Estimates for ideal, clean interfaces

Q: What does surrogate r2SCAN+rVV10 give for a tetragonal Ti5Se4(100)/cubic CoAl(111) junction?
A: The separation work is 2.64 J/m^2.

Task: estimate the surrogate r2SCAN+rVV10 result for a rhombohedral PdCoO2(0001)/rhombohedral CdCl2(0001) junction (remark: this method failed a lab check: work of separation).
Answer: separation work 1.18 J/m^2

Q: What does surrogate r2SCAN+rVV10 give for P63/mmc Nb4AlC3(0001) on P63/mmc MoTe2(0001) (remark: this method failed a lab check: work of separation)?
A: The separation work is 1.71 J/m^2.

Task: estimate the surrogate r2SCAN+rVV10 result for a TiSi2(111) [Fddd]/tetragonal BaSrTi2O6(110) [perovskite (100)] junction (remark: this method failed a lab check: work of separation).
Answer: separation work 1.22 J/m^2

Q: What does surrogate r2SCAN+rVV10 give for a monoclinic Nb2Se(100)/tetragonal TaRu(101) junction?
A: The separation work is 2.9 J/m^2.

Task: estimate the surrogate r2SCAN+rVV10 result for a film of CuZn(110) on La2SiO5(−101) (X1 oxyorthosilicate structure) (remark: this method failed a lab check: a work of adhesion's change between two substrates).
Answer: ideal work of separation (W_sep) 0.92 J/m^2

Task: estimate the surrogate r2SCAN+rVV10 result for a tetragonal Mo5Ge3(100)/cubic BAs(110) junction (remark: this method failed a lab check: work of separation).
Answer: separation work 1.65 J/m^2

Q: What does surrogate r2SCAN+rVV10 give for Fm-3m Au(110) on Pm-3m ScF3(100) (remark: this method failed a lab check: work of separation)?
A: The separation work is 0.45 J/m^2.

Q: What does surrogate r2SCAN+rVV10 give for P42/mnm ZnSb2O6(100) on Pm-3m Ca3PN(100)?
A: The separation work is 2.06 J/m^2.

Q: What does surrogate r2SCAN+rVV10 give for Pm-3m LaZn(100) on Pm-3m VRh3(100)?
A: The separation work is 4.15 J/m^2.

Task: estimate the surrogate r2SCAN+rVV10 result for a hexagonal La(0001)/tetragonal TiGa3(101) junction.
Answer: separation work 2.8 J/m^2

Task: estimate the surrogate r2SCAN+rVV10 result for a rhombohedral Zr3O(0001)/tetragonal SnO2(101) junction (remark: this method failed a lab check: work of separation).
Answer: separation work 6.29 J/m^2

Task: estimate the surrogate r2SCAN+rVV10 result for P213 RhSi(110) on P4mm BaTiO3(100) (remark: this method failed a lab check: work of separation).
Answer: separation work 1.58 J/m^2

Q: What does surrogate r2SCAN+rVV10 give for P-31m Ta2N(11-2-1) on Im-3m Ta(100)?
A: The separation work is 4.26 J/m^2.

Task: estimate the surrogate r2SCAN+rVV10 result for a film of Li(110) on HfO2(001) (baddeleyite structure) (remark: this method failed a lab check: a work of adhesion's change between two substrates).
Answer: ideal work of separation (W_sep) 1.51 J/m^2

Task: estimate the surrogate r2SCAN+rVV10 result for a cubic VTc(110)/hexagonal Ti2AlN(0001) junction.
Answer: separation work 5.33 J/m^2

Q: What does surrogate r2SCAN+rVV10 give for a hexagonal Ti(10-11)/cubic CuAu3(111) junction?
A: The separation work is 3.94 J/m^2.

Task: estimate the surrogate r2SCAN+rVV10 result for P42/mnm TaO2(101) on P-6m2 WC(11-20).
Answer: separation work 4.02 J/m^2

Task: estimate the surrogate r2SCAN+rVV10 result for a film of Ir(001) on GaN(11−20) (wurtzite structure) (remark: this method failed its lab check).
Answer: ideal work of separation (W_sep) 2.75 J/m^2

Task: estimate the surrogate r2SCAN+rVV10 result for Pnma Pd3B(010) on P3221 SiO2(10-10) (remark: this method failed a lab check: work of separation).
Answer: separation work 2.09 J/m^2

Task: estimate the surrogate r2SCAN+rVV10 result for an orthorhombic NiSi(001)/orthorhombic Ru5Si3(010) junction.
Answer: separation work 4.17 J/m^2

Q: What does surrogate r2SCAN+rVV10 give for a cubic Cu15Si4(100)/tetragonal ThOTe(001) junction (remark: this method failed a lab check: work of separation)?
A: The separation work is 0.8 J/m^2.

Q: What does surrogate r2SCAN+rVV10 give for a cubic CuCl(110)/cubic MgSe2(110) junction?
A: The separation work is 0.81 J/m^2.

Q: What does surrogate r2SCAN+rVV10 give for a cubic Nb3Au(110)/rhombohedral KLaO2(10-14) junction (remark: this method failed a lab check: work of separation)?
A: The separation work is 1.39 J/m^2.

Task: estimate the surrogate r2SCAN+rVV10 result for R-3m RbLaS2(0001) on R-3c Fe2O3(0001).
Answer: separation work 0.6 J/m^2

Task: estimate the surrogate r2SCAN+rVV10 result for a cubic PtAl(111)/cubic Na(111) junction.
Answer: separation work 1.71 J/m^2

Q: What does surrogate r2SCAN+rVV10 give for P-3m1 Hf2N2S(01-11) on R-3 CaMgC2O6(10-11)?
A: The separation work is 0.43 J/m^2.

Task: estimate the surrogate r2SCAN+rVV10 result for a hexagonal TaB2(0001)/rhombohedral MgB9N(10-11) junction (remark: this method failed a lab check: work of separation).
Answer: separation work 4.36 J/m^2

Task: estimate the surrogate r2SCAN+rVV10 result for a hexagonal Ho(10-10)/tetragonal CuAl2(101) junction.
Answer: separation work 2.94 J/m^2

Q: What does surrogate r2SCAN+rVV10 give for a film of Ca(111) on LaScO3(001) (orthorhombic perovskite structure) (remark: this method failed a lab check: a work of adhesion's change between two substrates)?
A: The ideal work of separation (W_sep) is 1.16 J/m^2.

Q: What does surrogate r2SCAN+rVV10 give for a cubic Co(111)/cubic ZnTe(110) junction (remark: this method failed a lab check: work of separation)?
A: The separation work is 1.47 J/m^2.

Task: estimate the surrogate r2SCAN+rVV10 result for a tetragonal Gd2BiO2(101)/orthorhombic ZrTe5(010) junction.
Answer: separation work 0.85 J/m^2